Properties predicted by machine learning for possibly hypothetical materials (not first-principles results):

| Compound | Space group | Case | Method | Remark | Result |
|---|---|---|---|---|---|
| P4/mcc TaTe4(100) on P63/mmc MoS2(0001) | - | - | ML-r2SCAN+rVV10 | this method failed a lab check | separation work 0.2 J m-2 |
| amorphous Si29.1Mg6.4O64.5 | - | - | ML-r2SCAN | a learned potential made the glass | predicted Eg including tail states 4.6 eV |
| (102)-oriented Cs2BeSiTe4 surface | No. 121 | from the bulk band edges | ML-r2SCAN+rVV10 | - | E_vac − E_VBM 4.4 eV |
| amorphous Y41La31As28 oxide | - | - | ML-r2SCAN | a learned potential made the glass | formation energy E_f -3.2 eV/atom |
| (331)-oriented Al14V8Ga7Pd surface | No. 225 | - | ML-r2SCAN | - | γ_surf 1.6 J m-2 |
| a-Al0.8Mg0.2Se1.4 in contact with GaN | - | - | ML-r2SCAN with hybrid band edges | a learned potential made the glass; this method failed a lab check | conduction band offset Ec(Al0.8Mg0.2Se1.4) − Ec(GaN) 1.6 eV |
| Cu2ZnGeO4 | No. 121 | - | ML-r2SCAN | without LO-TO splitting | ω_max(Γ) 711 cm^-1 |
| amorphous Si32N31H26C11 at 2.526 g/cm³ | - | - | ML-r2SCAN | a learned potential made the glass | static k value 7.3 |
| TaPd3Pt4W9 | No. 156 | - | ML-r2SCAN | - | modulus of rigidity (G) 124 GPa |
| P31c Si3N4(10-10) on Pm-3m RbCaF3(110) | - | - | ML-r2SCAN+rVV10 with HSE06 band edges | - | valence band offset Ev(Si3N4) − Ev(RbCaF3) 3.8 eV |
| Al5BiP4 | Pca21 | - | ML-r2SCAN+rVV10 | - | predicted electronic band gap 0.9 eV |
| KPrCd2S4 | No. 2 | - | ML-HSE06 | - | high-frequency dielectric constant 4.9 |
| SiMn on amorphous ZrO2 | - | - | ML-r2SCAN | a learned potential made the glass; this method failed a lab check | metal gate effective work function 4.0 eV |
| Ag3Y5O9 | No. 19 | - | ML-r2SCAN | - | electron effective mass m* 1.1 mₑ |
| cubic Lu2Sn2O7(110)/tetragonal SnO2(100) heterostructure | - | - | ML-r2SCAN+rVV10 with HSE06 band edges | - | valence band offset Ev(Lu2Sn2O7) − Ev(SnO2) 0.7 eV |
| amorphous SiO2/HfO2 stack with an oxide layer whose cations are 75% tin and 25% beryllium | - | - | ML-r2SCAN | a learned potential made the glass; this method failed a lab check; the HfO2 is largely crystalline | Vth change 0.00 V |